Estimates for ideal, clean interfaces

When Ti2AlC(0001) on top of ZrTe(10-10) is calculated with ML-predicted r2SCAN+rVV10, the work of separation is 2.71 J/m².

When P4/mmm TiAl(001) on P4/nmm LaCuOS(001) is calculated with ML-predicted r2SCAN+rVV10 (remark: this method failed a lab check: work of separation), the work of separation is 3.07 J/m².

When SiC(110) [F-43m] on top of CuRhO2(10-14) is calculated with ML-predicted r2SCAN+rVV10, the work of separation is 3.8 J/m².

When LaZn(110) on top of Ca4P2O(001) is calculated with ML-predicted r2SCAN+rVV10 (remark: this method failed a lab check: work of separation), the work of separation is 1 J/m².

We ran ML-predicted r2SCAN+rVV10 on Pt(111) on top of Li3P(0001) (remark: this method failed a lab check: work of separation) and found that its work of separation is 1.9 J/m².

When SrTiO3(100) on top of Sc2Si2O7(110) is calculated with ML-predicted r2SCAN+rVV10, the work of separation is 1.33 J/m².

When Fe(110) in contact with B-ended HfB2(0001) (aluminium diboride type) is calculated with ML-predicted r2SCAN+rVV10 (remark: this method has passed no lab check, and failed one on pairs that react), the work of separation is 5.1 J/m².

We ran ML-predicted r2SCAN+rVV10 on Zr5Te6(10-10) on top of CoPt(101) and found that its work of separation is 2.39 J/m².

We ran ML-predicted r2SCAN+rVV10 on SrF2(110) on top of CaB2O4(001) and found that its work of separation is 0.57 J/m².

When Pt(100) on top of Si(100) is calculated with ML-predicted r2SCAN+rVV10 (remark: this method failed a lab check: work of separation), the work of separation is 5.67 J/m².

When Tl(0001) on TaB(111) (CrB structure) is calculated with ML-predicted r2SCAN+rVV10 (remark: this method has passed no lab check, and failed one on pairs that react), the work of separation is 1.69 J/m².

When ilmenite-type CaSnO3(01-12) on top of CuInS2(101) is calculated with ML-predicted r2SCAN+rVV10, the work of separation is 0.87 J/m².

When MnIr(110) on top of Bi2O2Te(101) is calculated with ML-predicted r2SCAN+rVV10 (remark: this method failed a lab check: work of separation), the work of separation is 1.84 J/m².

We ran ML-predicted r2SCAN+rVV10 on tetragonal GeO2(110) on top of cubic HfO2(110) and found that its work of separation is 1.7 J/m².

We ran ML-predicted r2SCAN+rVV10 on GaAs(110) on top of Cu2S(101) and found that its work of separation is 0.69 J/m².

We ran ML-predicted r2SCAN+rVV10 on Rh(111) on CaF2(111) (fluorite structure) (remark: this method failed a lab check: a work of adhesion's change between two substrates) and found that its work of separation is 0.56 J/m².

When Pnma Fe3C(110) on Fm-3m K2Se(111) is calculated with ML-predicted r2SCAN+rVV10 (remark: this method failed a lab check: work of separation), the work of separation is 0.79 J/m².

We ran ML-predicted r2SCAN+rVV10 on Ta(110) on PbO(001) (litharge structure) (remark: this method failed a lab check: a work of adhesion's change between two substrates) and found that its work of separation is 0.81 J/m².

We ran ML-predicted r2SCAN+rVV10 on PrH2(110) on top of Nb3Sn(100) and found that its work of separation is 2.06 J/m².

When CdSnP2(110) on top of KYS2(10-14) is calculated with ML-predicted r2SCAN+rVV10, the work of separation is 0.6 J/m².

When TaC(100) on top of NiF2(110) is calculated with ML-predicted r2SCAN+rVV10 (remark: this method failed a lab check: work of separation), the work of separation is 1.39 J/m².

We ran ML-predicted r2SCAN+rVV10 on P-6m2 WN(10-10) on Fd-3m Pd13Te3(100) and found that its work of separation is 1.77 J/m².

When MgTe2(110) on top of BaMgF4(010) is calculated with ML-predicted r2SCAN+rVV10, the work of separation is 0.33 J/m².

We ran ML-predicted r2SCAN+rVV10 on NiSi(001) on top of In(110) and found that its work of separation is 1.84 J/m².

We ran ML-predicted r2SCAN+rVV10 on R-3m HgIn(01-12) on Pm-3m NbO(100) and found that its work of separation is 2.31 J/m².

When V3S(110) on top of Ag2SiS3(001) is calculated with ML-predicted r2SCAN+rVV10 (remark: this method failed a lab check: work of separation), the work of separation is 1.34 J/m².

We ran ML-predicted r2SCAN+rVV10 on YSi(001) on top of Ir(111) and found that its work of separation is 3.82 J/m².

We ran ML-predicted r2SCAN+rVV10 on NbRh3(111) on top of YRh2(111) and found that its work of separation is 4.04 J/m².

When Fm-3m Co2MnSn(110) on Cmcm ScGe2(010) is calculated with ML-predicted r2SCAN+rVV10, the work of separation is 2.81 J/m².

We ran ML-predicted r2SCAN+rVV10 on TaC(100) on top of RbLaS2(10-14) (remark: this method failed a lab check: work of separation) and found that its work of separation is 0.73 J/m².

We ran ML-predicted r2SCAN+rVV10 on Fd-3m Ge(110) on Pnnm InS(010) and found that its work of separation is 1.36 J/m².

We ran ML-predicted r2SCAN+rVV10 on Cu2SnTe3(010) on top of Pd2Si(11-21) and found that its work of separation is 1.1 J/m².